Estimated by a model fitted to DFT

At the ML-estimated HSE06 level, interstitial Pd atoms in charge state +2 in AlN (space group P63mc) (wurtzite) shows a migration barrier of 1.66 eV.
At the ML-predicted HSE06 level, vacancy-mediated tantalum diffusion in TiO2 (space group I41/amd) (anatase, on Ti's site, paired with a vacancy of Ti, charge -3) shows a migration enthalpy of 2.89 eV.
According to ML-predicted r2SCAN, Mn interstitial with charge +1 in ZrO2 (tetragonal) has a hopping barrier for long-range diffusion of 2.05 eV.
According to ML-estimated r2SCAN, interstitial C atoms carrying total charge 0 in θ-Al2O3 has a migration barrier of 1.57 eV.
According to ML-predicted r2SCAN, mobile interstitial Mo [+2] in In2O3 (space group Ia-3) (bixbyite) has a migration barrier of 1.64 eV.
At the ML-r2SCAN level, interstitial palladium diffusion in SnO (space group P4/nmm) (tetragonal, charge +2) shows a migration energy of 0.93 eV.
According to ML-estimated r2SCAN, As migration by the vacancy mechanism in ZnTe (space group F-43m) (zinc-blende, on Zn's site, paired with a vacancy of Zn, charge +1) has a hopping barrier for long-range diffusion of 1.98 eV.
According to surrogate r2SCAN, interstitial W carrying total charge +4 in SiC (space group F-43m) (3C) has a rate-limiting migration barrier of 2.81 eV.
At the surrogate HSE06 level, the Bi interstitial in the +5 charge state in YF3 (space group Pnma) (orthorhombic) shows a migration barrier of 2.51 eV.
At the ML-HSE06 level, migration of interstitial Sb in BAs (space group F-43m) (zinc-blende, charge +3) shows a migration barrier of 2.76 eV.
At the surrogate r2SCAN level, interstitial Fe diffusion in HfO2 (space group Pca21) (polar orthorhombic, charge +2) shows a migration energy of 2.58 eV.
According to ML-predicted r2SCAN, the -1 state of Ta on Ga moving with a neighbouring V_Ga in GaN (wurtzite) has a rate-limiting migration barrier of 2.66 eV.
At the ML-predicted HSE06 level, the +2 state of Be_i in AlAs (zinc-blende) shows a migration barrier of 0.5 eV.
According to ML-estimated r2SCAN, Ar_i [0] in HfZrO4 (space group Pc) (ordered ferroelectric) has an activation energy for migration of 1.34 eV.
At the ML-estimated HSE06 level, Hf atom at an interstitial site with charge +3 in SnO2 (rutile) shows a migration barrier of 1.42 eV.
According to surrogate r2SCAN, Zr migration by the interstitial mechanism in YOF (space group R-3m) (rhombohedral, charge +2) has a migration energy of 1.76 eV.
At the ML-estimated r2SCAN level, K_La with a neighbouring V_La, q = -5 in hexagonal La2O3 shows a kinetic barrier to long-range diffusion of 1.78 eV.
According to surrogate r2SCAN, interstitial Ta with charge +2 in GaP (zinc-blende) has a long-range migration barrier of 1.69 eV.
At the ML-estimated r2SCAN level, the +3 state of the interstitial Mn atom in Sc2O3 (bixbyite) shows a migration barrier of 1.37 eV.
According to estimated HSE06, vacancy-assisted Br on O sites (with V_O) carrying total charge +3 in β-Ga2O3 has a long-range migration barrier of 2.19 eV.
At the ML-estimated r2SCAN level, Ga(Ge) diffusing via V(Ge) with charge 0 in Ge (diamond-cubic) shows a migration energy of 0.92 eV.
According to estimated r2SCAN, S migration by the vacancy mechanism in BeO (space group P63mc) (wurtzite, on O's site, paired with a vacancy of O, charge 0) has an energy barrier for diffusion (excluding formation) of 5.15 eV.
According to ML-r2SCAN, W migration by the interstitial mechanism in CdTe (space group F-43m) (zinc-blende, charge +2) has a migration enthalpy of 0.96 eV.
At the ML-r2SCAN level, Re_i [-1] in BN (space group P63/mmc) (hexagonal) shows a migration barrier of 0.79 eV.
According to surrogate r2SCAN, N-site Mo with an adjacent N vacancy in TaN (WC-type) has a rate-limiting migration barrier of 4.81 eV.
At the ML-r2SCAN level, the 0 state of interstitially diffusing As in SiO2 (α-quartz) shows a diffusion barrier of 0.76 eV.
At the ML-r2SCAN level, vacancy-mediated Br_O (V_O partner) carrying total charge +1 in MgO (space group Fm-3m) (rock-salt) shows a kinetic barrier to long-range diffusion of 4.47 eV.
According to surrogate r2SCAN, Te(i) with charge +2 in GeO2 (rutile) has a migration barrier of 1.09 eV.
At the ML-predicted r2SCAN level, migration of interstitial B in Y2O3 (space group Ia-3) (bixbyite, charge -1) shows a rate-limiting migration barrier of 1.83 eV.
According to surrogate r2SCAN, Ag_N–V_N pair in rock-salt ZrN has a kinetic barrier to long-range diffusion of 3.67 eV.
According to ML-r2SCAN, La substituting Si and migrating via a Si vacancy, q = 0 in Si (space group Fd-3m) (diamond-cubic) has a migration barrier of 2.5 eV.
At the ML-r2SCAN level, the +3 state of the Ga interstitial in Y3Al5O12 (space group Ia-3d) (garnet) shows an energy barrier for diffusion (excluding formation) of 0.84 eV.